{"compound": "MgB2O(OH)6·2H2O", "space_group": "P-1", "system": "(001) surface, from the bulk band edges", "method": "ML-r2SCAN+rVV10", "VBM depth below vacuum [eV]": 6.56}
{"compound": "Lu4MoW3N12", "space_group": "Ama2", "system": "(100) surface, from the bulk band edges", "method": "ML-HSE", "VBM depth below vacuum [eV]": 5.62}
{"compound": "strontium molybdate", "space_group": "Pnma", "system": "(001) facet, from the bulk band edges", "method": "ML-r²SCAN", "VBM depth below vacuum [eV]": 7.91}
{"compound": "Ba2Co2OSe2F2", "space_group": "I4/mmm", "system": "(101) surface, from the bulk band edges", "method": "ML-HSE", "VBM depth below vacuum [eV]": 4.55}
{"compound": "K2Be3SiAs4", "space_group": "C222", "system": "(111) facet, from the bulk band edges", "method": "ML-HSE", "VBM depth below vacuum [eV]": 4.04}
{"compound": "aluminum arsenide", "space_group": "Immm", "system": "(011) facet, from the bulk band edges", "method": "ML-r²SCAN", "VBM depth below vacuum [eV]": 5.34}
{"compound": "KGdS2", "space_group": "R-3m", "system": "(10-11) facet, from the bulk band edges", "method": "ML-HSE", "VBM depth below vacuum [eV]": 5.12}
{"compound": "Si2H28C31N8", "space_group": "Aea2", "system": "(100) facet, from the bulk band edges", "method": "ML-r2SCAN+rVV10", "VBM depth below vacuum [eV]": 4.78}
{"compound": "TlCuPS3", "space_group": "P2_1/c", "system": "(100) facet, from the bulk band edges", "method": "ML-r2SCAN+rVV10", "VBM depth below vacuum [eV]": 5.29}
{"compound": "PtNF", "space_group": "P21/c", "system": "(011) surface, from the bulk band edges", "method": "ML-r²SCAN", "VBM depth below vacuum [eV]": 6.79}
{"compound": "Li2Pd3O4", "space_group": "P3_2", "system": "(11-21) facet, from the bulk band edges", "method": "ML-r²SCAN", "VBM depth below vacuum [eV]": 4.97}
{"compound": "LiBiS2", "space_group": "Fdd2", "system": "(310) facet, from the bulk band edges", "method": "ML-HSE", "VBM depth below vacuum [eV]": 5.20}
{"compound": "Ag2MgSiS4", "space_group": "Pmn21", "system": "(110) surface, from the bulk band edges", "method": "ML-HSE", "VBM depth below vacuum [eV]": 6.12}
{"compound": "Ba3Al2N4", "space_group": "C2/c", "system": "(101) facet, from the bulk band edges", "method": "ML-HSE", "VBM depth below vacuum [eV]": 2.23}
{"compound": "perovskite BiRhO3", "system": "(100) facet, from the bulk band edges", "method": "ML-r²SCAN", "VBM depth below vacuum [eV]": 4.90}
{"compound": "Ca3MgO4", "space_group": "Cmmm", "system": "(111) facet, from the bulk band edges", "method": "ML-HSE", "VBM depth below vacuum [eV]": 5.12}